Machine-learning estimates, not calculations

{"compound": "ThNi2 (0001)/Hf5Te4 (110) stack", "method": "ML-predicted r2SCAN+rVV10", "work of separation W_sep [J/m2]": 2.3}
{"compound": "Fm-3m Mg2Ge(110) on P63/mmc MoTe2(0001)", "method": "ML-predicted r2SCAN+rVV10", "work of separation W_sep [J/m2]": 0.4}
{"compound": "K3As (0001)/CeO2 (111) stack", "method": "ML-predicted r2SCAN+rVV10", "work of separation W_sep [J/m2]": 0.7}
{"compound": "Ti8Se3 (001)/Co2MnGe (110) stack", "method": "ML-predicted r2SCAN+rVV10", "work of separation W_sep [J/m2]": 3.4}
{"compound": "Cr3C2 (100)/NbB2 (0001) stack", "method": "ML-predicted r2SCAN+rVV10", "work of separation W_sep [J/m2]": 5.4}
{"compound": "YB12 (111)/Si (100) stack", "method": "ML-predicted r2SCAN+rVV10", "remark": "this method failed a lab check: work of separation", "work of separation W_sep [J/m2]": 3.3}
{"compound": "Ir2Si (001)/Sr3Ti2O7 (001) stack", "method": "ML-predicted r2SCAN+rVV10", "remark": "this method failed a lab check: work of separation", "work of separation W_sep [J/m2]": 1.6}
{"compound": "Cmcm TlI(111) on R-3 TiNb3O6(10-11)", "method": "ML-predicted r2SCAN+rVV10", "work of separation W_sep [J/m2]": 0.6}
{"compound": "YGe (010)/PrN (100) stack", "method": "ML-predicted r2SCAN+rVV10", "remark": "this method failed a lab check: work of separation", "work of separation W_sep [J/m2]": 1.3}
{"compound": "ThSe (100)/Al (111) stack", "method": "ML-predicted r2SCAN+rVV10", "work of separation W_sep [J/m2]": 1.5}
{"compound": "Sr (0001)/KLaTe2 (0001) stack", "method": "ML-predicted r2SCAN+rVV10", "remark": "this method failed a lab check: work of separation", "work of separation W_sep [J/m2]": 0.4}
{"compound": "t-HfO2 (001)/Sr2ZnN2 (001) stack", "method": "ML-predicted r2SCAN+rVV10", "work of separation W_sep [J/m2]": 0.8}
{"compound": "Al (001)/polar orthorhombic hafnia-type HfO2 (210)", "method": "ML-predicted r2SCAN+rVV10", "remark": "this method failed a lab check: a work of adhesion's change between two substrates", "work of separation W_sep [J/m2]": 1.3}
{"compound": "LiTl (110)/V3B2 (100) stack", "method": "ML-predicted r2SCAN+rVV10", "work of separation W_sep [J/m2]": 2.4}
{"compound": "Fm-3m ZrB12(100) on Pnma NiSi(001)", "method": "ML-predicted r2SCAN+rVV10", "work of separation W_sep [J/m2]": 3.3}
{"compound": "TiRu (100)/cubic La (111) stack", "method": "ML-predicted r2SCAN+rVV10", "work of separation W_sep [J/m2]": 3.9}
{"compound": "Sb (01-15)/Ir (110) stack", "method": "ML-predicted r2SCAN+rVV10", "work of separation W_sep [J/m2]": 3}
{"compound": "Ccce AuSn4(001) on I41/amd HfSiO4(100)", "method": "ML-predicted r2SCAN+rVV10", "remark": "this method failed a lab check: work of separation", "work of separation W_sep [J/m2]": 0.6}
{"compound": "Ni (111)/PtSi (011)", "method": "ML-predicted r2SCAN+rVV10", "remark": "this method has passed no lab check, and failed one on pairs that react", "work of separation W_sep [J/m2]": 3.6}
{"compound": "HfRu (110)/LaGa2 (10-12) stack", "method": "ML-predicted r2SCAN+rVV10", "work of separation W_sep [J/m2]": 2.6}
{"compound": "CuAu3 (110)/ZnSe (110) stack", "method": "ML-predicted r2SCAN+rVV10", "remark": "this method failed a lab check: work of separation", "work of separation W_sep [J/m2]": 1.1}
{"compound": "P21/m PbTi3O7(100) on F-43m CuCl(110)", "method": "ML-predicted r2SCAN+rVV10", "work of separation W_sep [J/m2]": 0.6}
{"compound": "Cmcm ZrSi(010) on Fm-3m ScSb(100)", "method": "ML-predicted r2SCAN+rVV10", "work of separation W_sep [J/m2]": 1.3}
{"compound": "Pt(001) on Si-ended La2SiO5(010) (X1 oxyorthosilicate structure)", "method": "ML-predicted r2SCAN+rVV10", "remark": "this method failed a lab check: a work of adhesion's change between two substrates", "work of separation W_sep [J/m2]": 0.9}